Machine-learning estimates, not calculations

- polar orthorhombic HfO2, complex of substitutional Al on the Hf sublattice and a Li_Hf substitution: estimated HSE06 (remark: shallow levels aren't counted) depth of the -2/-4 level below the CBM 3.94 eV
- wurtzite BeO (space group P63mc), Si in place of one Be atom beside substitutional Lu on the Be sublattice: estimated HSE06 binding energy associated with Lu_Be(-1) + Si_Be(-2) → Lu_Be–Si_Be(-3) 2.42 eV
- zinc-blende AlAs, one N atom in an interstitial position next to Mo at a site normally held by Al: estimated HSE06 (remark: shallow levels aren't counted) position of the 0/-1 level above the VBM 1.7 eV
- germanium, 1NN complex of a single C interstitial with C on the Ge sublattice: ML-estimated HSE06 (remark: shallow levels aren't counted) transition level below conduction band (0/-1) 0.02 eV
- α-quartz SiO2 (space group P3221), Ge on Si's site next to P on Si's site: ML-HSE06 binding energy of the pair in charge state +1 0.09 eV
- monoclinic ZrO2, complex of Al occupying one Zr site and substitutional W on the Zr site at nearest-neighbour separation: estimated HSE06 complex binding energy for total charge 0 0.41 eV
- rhombohedral LaAlO3, +4 state of Ge(i): ML-estimated r2SCAN activation energy for migration 1.86 eV
- silicon, Cl_Si-O_i pair: ML-HSE06 energy gain upon Cl_Si(+3) + O_i(0) → Cl_Si–O_i(+3) 0.51 eV
- zinc-blende GaSb (space group F-43m), complex of B substituting for Ga and a vacancy left by a missing Ga atom at nearest-neighbour separation: ML-predicted HSE06 binding energy for E_F pinned at the valence band's top 0.08 eV
- CdTe, interstitial manganese atom neighboring an interstitial vanadium atom: ML-predicted HSE06 hybrid DFT binding energy for Mn_i^• + vanadium_i^• ⇌ (Mn_i–vanadium_i)^•• (energy released on pairing) 0.16 eV
- BN (space group F-43m), Na_B-C_i pair: surrogate HSE06 binding energy (positive if they attract) (Na_B(0) + C_i(+2) → Na_B–C_i(+2)) 2.64 eV
- bulk 2H-WSe2, Mo on W's site next to Ti on W's site: ML-HSE06 binding energy for all-neutral constituents -0.09 eV
- HfZrO4 (space group Pc), Ta replacing a Hf atom paired with a K atom at an interstitial site, an ordered alloy: surrogate HSE06 (remark: shallow levels aren't counted) ε(-2/-3) referenced to the valence band edge 5.35 eV
- wurtzite GaN (space group P63mc), F on N's site next to a vacancy of N: ML-predicted HSE06 binding energy when E_F lies at the valence band's top -1.54 eV
- 4H-SiC, C occupying one Si site with Sc on the C sublattice as its nearest neighbour: estimated HSE06 (remark: shallow levels aren't counted) thermodynamic 0/-1 level above the valence band 2.01 eV
- bixbyite In2O3 (space group Ia-3), complex of a Sn_In substitution and a Co_i interstitial: ML-HSE06 (remark: shallow levels aren't counted) +3/+2 transition level relative to the CBM (downward) 1.06 eV
- diamond, nitrogen atom at an interstitial site beside manganese on the carbon site: ML-estimated HSE06 binding energy when E_F lies at mid-gap 3.43 eV
- monoclinic Ga2O3, nearest-neighbour pair of Li at an interstitial site and C at a site normally held by Ga: ML-HSE06 (remark: shallow levels aren't counted) (+2/0) level measured from the valence band maximum 3.91 eV
- cubic Y2O3 (space group Ia-3), Te occupying one O site next to an interstitial O atom: ML-HSE06 (remark: shallow levels aren't counted) location of ε(+4/+2) above the valence band edge 0.45 eV
- wurtzite AlN (space group P63mc), vacancy of Al next to a vacancy of Al: ML-estimated HSE06 energy released by the reaction v_Al(+1) + v_Al(+1) → v_Al–v_Al(+2) 0.52 eV
- α-Al2O3 (space group R-3c), nearest-neighbor pair of Y in place of one Al atom and a Sb atom occupying an Al site: surrogate HSE06 complex binding energy with E_F at mid-gap 0.2 eV
- zircon-type ZrSiO4, Ta_Zr substitutional defect with Al substituting for Si as its nearest neighbour: ML-HSE06 (remark: shallow levels aren't counted) +1/0 level, VBM-referenced 0.3 eV
- zinc-blende ZnS, nearest-neighbor pair of a Li_i interstitial and a Cd_Zn substitution: ML-HSE06 binding energy associated with Cd_Zn(0) + Li_i(-1) → Cd_Zn–Li_i(-1) 0.39 eV
- SiGe, ordered as zinc blende (the real alloy is random), complex of K substituting for Ge and a Sb atom occupying a Si site: surrogate HSE06 (remark: shallow levels aren't counted) +2/+1 charge-state transition energy above the VBM 0.05 eV